Output of a DFT surrogate:

## ReMnF$_{6}$ (#78)
ML-r²SCAN+U+rVV10 results
estimated band-gap energy: 2.4 eV

## MnCoN$_{2}$ (#8)
ML-r²SCAN results
estimated band-gap energy: 0.0 eV